Surrogate-model predictions

We ran ML-predicted r2SCAN+rVV10 on cubic Cr(100) on cubic NdMg2(110) and found that its work of interfacial separation is 2.39 J/m^2.
When Fd-3m LaRu2(100) on Fm-3m Co(100) is calculated with ML-predicted r2SCAN+rVV10, the work of interfacial separation is 3.56 J/m^2.